Surrogate-model predictions for materials that may not exist:

## CaYCu10 (No. 47)
ML-r²SCAN, quasi-harmonic to first order results
mean linear thermal expansion coefficient at room temperature from r2SCAN: 14.9 ppm/°C